Approximate values from a learned model:

ML-DFT-r2SCAN gives orthorhombic ScHf2Ag9 (Pmmm) a predicted band gap of 0.00 eV.

ML-r²SCAN+rVV10 gives the orthorhombic Sc5Ir4Se(001) surface (Immm) a work function of 4.26 eV.

ML-DFT-r2SCAN predicts that a neutral Ti vacancy in TiAuP (Pm) (Ti-rich) has a formation energy of 2.95 eV.

ML-DFT-r2SCAN predicts that tetragonal NdYSc2O6 (I-4m2) (remark: without LO-TO splitting) has a highest zone-center phonon frequency of 666 cm-1.

ML-r²SCAN with HSE06 band edges gives a VPt2 contact on β-Ga2O3(100) (remark: this method failed a lab check) an electron barrier of 0.63 eV.

ML-DFT-r2SCAN predicts that monoclinic Y2GaNiHPd (P21/m) has a phonon-limited resistivity at 300 K of 46.2 μΩ cm.

ML-DFT-r2SCAN gives hexagonal Ti9Mn2B6OsC9 (P63/mmc) a bulk modulus of 266 GPa.

ML-r²SCAN+rVV10 with HSE06 band edges predicts that Ag_Cu in monoclinic Cu2InGaTe2Se2 (C2) (remark: further charges may be stable) has a transition level above valence band (+1/0) of 0.01 eV.

ML-r²SCAN and HSE06 predicts that cubic La3Ga3Sb2O12 (Ia-3d) has a static dielectric constant of 22.6.

ML-DFT-r2SCAN predicts that cubic Th16Pd17In15 (I-43m) has a shear modulus of 35.4 GPa.

ML-DFT-r2SCAN predicts that tetragonal AlIn9Si2W22 (P4/nmm) has a predicted band gap of 0.00 eV.

ML-DFT-HSE06 gives the tetragonal Sr3Tb2O5Cl2(001) surface (I4/mmm) (from the bulk band edges) (remark: 4f levels left out) an ionization energy of 6.80 eV.

ML-DFT-HSE06 predicts that tetragonal SrTi4Sn3O12 (I4mm) has a predicted band gap of 2.26 eV.

ML-r²SCAN+rVV10 with HSE06 band edges predicts that P-3m1 CaZn2As2(0001) on P212121 BaSiO3(001) has a valence offset (film less substrate) of 3.87 eV.

ML-r²SCAN+rVV10 gives a film of Co(0001) on Mo-ended Mo2B(001) (remark: this method failed a lab check) a work of separation of 5.02 J/m².

ML-DFT-PBEsol gives the monoclinic Hf2TaCu2(001) surface (C2/m) a work function of 4.36 eV.

ML-DFT-HSE06 gives monoclinic Mg2RuCl6 (C2/m) a predicted band gap of 3.54 eV.

ML-DFT-r2SCAN gives NaMgH3 (P63/mmc) a hole mass of 0.88 m_e.

ML-HSE06 + spin-orbit coupling predicts that In0.8125Ga0.1875As0.3125P0.6875/In0.8125Ga0.1875As on InP(001) (remark: this method failed a lab check) has an electron barrier from the first layer into the second of -0.33 eV.

ML-r²SCAN with hybrid band edges predicts that the 4H-SiC–La0.8Ba0.2O1.02N0.25 interface (remark: a learned potential made the glass; this method failed a lab check) has an electron barrier of -0.42 eV.

ML-DFT-r2SCAN gives trigonal Ir2ZnAl2 (P-3m1) a plasma energy in r2SCAN of 5.98 eV.

ML-r²SCAN+rVV10 on a learned potential's paths predicts that interstitial S (S_i) diffusion in rhombohedral LaSnAsS (R3m) (path: the easiest) has a migration barrier of 0.67 eV.

ML-DFT-PBEsol predicts that tetragonal Ca2Co4Ge3P (P4mm) has a predicted band gap of 0.00 eV.

ML-DFT-r2SCAN predicts that a ScCu2Ga contact on diamond(111) has an interface energy of 2.70 J/m².

ML-GW (G0W0 from r²SCAN) predicts that tetragonal Ca3Ce2O7 (I4/mmm) has a predicted band gap of 4.43 eV.

ML-r²SCAN with HSE06 band edges gives F_O in tetragonal BaLa2ZnO5 (I4/mcm) (remark: further charges may be stable) a transition level above valence band (+1/0) of 4.61 eV.

ML-r²SCAN+rVV10 gives orthorhombic Sc4ThSe2 (Cmcm) a bulk modulus of 79 GPa.

ML-DFT-r2SCAN predicts that the Fe_La + La_Fe antisite pair in triclinic AcLaFe2O6 (P1) (charge: 0) has an energy to exchange two nearby atoms of 3.24 eV.

ML-DFT-r2SCAN gives the (111) surface of Hg4GeS6 (Cc) an ionization energy of 5.91 eV.

ML-r²SCAN+rVV10 predicts that amorphous Ga51Sn21In15Zn13 oxide (remark: a learned potential made the glass) has a Young's modulus of 117 GPa.

ML-r²SCAN+rVV10 predicts that tetragonal SrPuH2Cl8 (I4/mcm) has a mean electron effective mass of 28 m_e.

ML-r²SCAN+rVV10 gives the monoclinic K3Sr2NpSe6(10-1) surface (C2/m) an ionization energy of 4.43 eV.